Approximate values from a learned model for real and hypothetical materials.

PbHf0.25Ti0.75O3/KNb0.5Sb0.5O3 on K0.5Na0.5TaO3(001) | an ML model of a dielectric-dependent hybrid + SOC (remark: this method failed a lab check) | band offset VBM(PbHf₀.₂₅Ti₀.₇₅O₃) − VBM(KNb₀.₅Sb₀.₅O₃): 1.42 eV
triclinic C₉H₂₀LiN₃O₂S in P-1, no. 2 | ML-r2SCAN+rVV10 | predicted E_gap: 3.92 eV
orthorhombic Li₂Si₃O₇ in Cmc2₁, no. 36, V_Li | ML-DFT-HSE06 (remark: further charges may be stable) | (1-/0) CTL above the VBM: 1.15 eV
orthorhombic Fe₂NiIr in Cmmm, no. 65 | ML-DFT-r2SCAN | plasma frequency ω_p: 4.56 eV
(1-10)-oriented triclinic BeZnHg₃S₅ surface in P1, no. 1, from the bulk band edges | ML-DFT-HSE06 | IP: 6.33 eV
largely disordered SrZr on amorphous Al2O3 with 7 O/nm² between them | ML-DFT-r2SCAN (remark: a learned potential made the glass) | unrelaxed W_sep: 2.65 J m⁻²
amorphous Mg54Al46 oxide | ML-r2SCAN+rVV10 (remark: a learned potential made the glass) | dens.: 3.01 g cm⁻³
orthorhombic SrZn₂Al₄ in Cmmm, no. 65 | ML-DFT-r2SCAN | formation energy per atom: -0.16 eV atom⁻¹
(103)-oriented tetragonal Ba₂SrSbN surface in P4/mmm, no. 123 | ML-r2SCAN+rVV10 | surface formation energy: 0.67 J m⁻²
orthorhombic Ca₃CoO₄ in Pmmm, no. 47 | ML-r2SCAN+D4 | total (electronic + ionic) dielectric constant: 20.5
PbZr0.75Ti0.25O3/PbSnO3 on SrSnO3(001) | an ML model of a dielectric-dependent hybrid + SOC (remark: this method failed a lab check) | band offset CBM(PbSnO₃) − CBM(PbZr₀.₇₅Ti₀.₂₅O₃): -0.45 eV
Rb2MnPbBiTe4 in P3m1, neutral Mn vacancy, Mn-rich | ML-r2SCAN+rVV10 | formation energy E_f: 1.74 eV
Ca6Ga4Ag9Sn in P4/mmm | ML-DFT-r2SCAN | formation energy per atom: -0.32 eV atom⁻¹
ZnO-GeO₂-Nb₂O₅ glass (33.5 mol% GeO₂ and 1.5 mol% Nb₂O₅, balance ZnO) | ML-r2SCAN+rVV10 (remark: a learned potential made the glass) | elastic modulus (E): 83 GPa
Chevrel-phase Mo₃Se₄, selenium vacancy (V_Se) diffusion, path: the easiest | ML-r2SCAN on a learned potential's paths | migration barrier: 1.38 eV
CuSb9Se13S2 in R-3 | ML-r2SCAN+rVV10 | shear modulus: 13.8 GPa
S₅₄Si₃₄Se₈Ge₄ glass | ML-DFT-r2SCAN (remark: a learned potential made the glass) | DC dielectric constant: 5.42
(221)-oriented orthorhombic Ca₃Ga₅ surface in Cmcm, no. 63 | ML-DFT-r2SCAN | workfunction: 3.32 eV
La5Y11O24 in P1 | ML-DFT-r2SCAN | formation energy per atom: -3.82 eV atom⁻¹
Se₄₀Sn₃₆Si₁₄Sb₁₀ glass | ML-DFT-HSE06 (remark: a learned potential made the glass) | predicted E_g (without band tails): 1.61 eV
monoclinic ZrV₂Cu₂Mo₂O₁₀ in P2₁, no. 4 | ML-r2SCAN+U | electron effective mass m*: 9.3 m_e
tetragonal Sr₂OTe in P4/nmm, no. 129, N_O | ML-DFT-HSE06 (remark: further charges may be stable) | (1-/0) CTL above the VBM: 1.65 eV
Nb₂O₅-Lu₂O₃-GeO₂-HfO₂ glass (25.5 mol% HfO₂, 24.1 mol% Nb₂O₅ and 17.7 mol% Lu₂O₃, balance GeO₂) | ML-r2SCAN+rVV10 (remark: a learned potential made the glass) | dens.: 6.35 g cm⁻³
trigonal NaRb₂LuTa₂O₈ in P-3m1, no. 164 | ML-G0W0 with spin-orbit coupling | predicted E_gap: 7.00 eV